Machine-learning estimates, not calculations

Hf3Al3C5(0001)/TaS2(0001) interface by estimated r2SCAN+rVV10 -> work of separation W_sep 3.2 J/m²
Fm-3m Pd(111) on Fm-3m Cu(100) by estimated r2SCAN+rVV10 -> work of separation W_sep 3.8 J/m²